Estimated by a model fitted to DFT

estimated HSE06 run on 4H-SiC, P_Si-V_Si complex finished: complex binding energy with E_F at the conduction band's bottom = 1.92 eV
ML-HSE06 run on monoclinic HfO2, Nb on Hf's site next to Ti on Hf's site (remark: shallow levels aren't counted) finished: position of the +2/+1 level above the VBM = 0.13 eV